Machine-learning estimates, not calculations

Within ML-estimated r2SCAN+rVV10, the cubic LuPd(110)/CrB-type NiB(110) interface is found to have a work of interfacial separation of 3.31 J/m².